Estimated by a model fitted to DFT

ML-predicted HSE06 predicts that a complex of magnesium replacing a hafnium atom and an extra, interstitial oxygen atom in o-HfO2 (space group Pca21) has a Fermi-level-dependent binding energy at mid-gap of -0.19 eV. surrogate HSE06 predicts that Fe on the Ga sublattice with Zr on the Ga sublattice as its nearest neighbour in wurtzite GaN has a pair binding energy for a Fermi level at the valence band's top of 0.09 eV. surrogate HSE06 gives C on Al's site next to Fe on Al's site in α-Al2O3 a reaction energy gain for C_Al(+1) + Fe_Al(-1) → C_Al–Fe_Al(0) of 1.3 eV. ML-predicted HSE06 predicts that the Al-on-Si substitution adjacent to the Be_Si substitutional defect in 3C-SiC has a binding energy (positive if they attract) (Al_Si(0) + Be_Si(0) → Al_Si–Be_Si(0)) of 0.19 eV.